Formula & Space group & Case & Functional & Remark & Result \\
\hline
Ba$_3$Pb$_6$Te$_2$Se$_7$ & No. 162 & - & ML-r²SCAN+rVV10 & - & incompressibility 46.2 GPa \\
non-crystalline Si-Ba-Zr-O-N (cation ratio Si:Ba:Zr = 63:27:10, N/(N+O) = 0.12) & - & - & ML-r2SCAN & a learned potential made the glass & dielectric constant κ (static) 9.3 \\
trigonal La$_2$O$_2$S(0001)/fergusonite GdNbO$_4$(22$\bar{1}$) & - & - & ML-r²SCAN+rVV10 & this method failed a lab check & work of separation W$_{sep}$ 1.70 J/m² \\
aluminium antimonide & No. 216 & Al$_\text{i}$ migration, ion charge: 3, path: the easiest & ML-r²SCAN+rVV10 on a learned potential's paths & - & activation energy for migration 0.78 eV \\
P4/mcc TaTe4(100) on Pnnm FeAs2(101) & - & - & ML-r²SCAN+rVV10 with HSE06 band edges & this method failed a lab check & φ$_{Bn}$ 0.77 eV \\
CaInF5 & C2/c & - & ML-HSE06 & - & electronic part of the relative permittivity (ε$_{el}$) 1.98 \\
amorphous La0.7Ca0.3O1.35 on GaN & - & - & ML-r²SCAN with hybrid band edges & a learned potential made the glass; this method failed a lab check & conduction band offset (CBO, La$_{0.7}$Ca$_{0.3}$O$_{1.35}$ relative to GaN) 1.54 eV \\
tripotassium vanadate & No. 121 & neutral vacant O site, O-rich regime & ML-r2SCAN & - & E$_f$ 5.40 eV \\